ML-r²SCAN with HSE06 band edges predicts that AlAs(001) covered by VNi3 (remark: this method failed a lab check) has an Ec − EF at the interface of 0.97 eV.
ML-r²SCAN with HSE06 band edges gives SiGe(110) covered by Ta2C (remark: this method failed a lab check) an Ec − EF at the interface of 0.51 eV.
ML-r²SCAN with HSE06 band edges predicts that Sc3In on c-BN(001) (remark: this method failed a lab check) has an Ec − EF at the interface of 3.11 eV.
ML-r²SCAN with HSE06 band edges predicts that VNi3 on InP(110) (remark: this method failed a lab check) has an Ec − EF at the interface of 0.31 eV.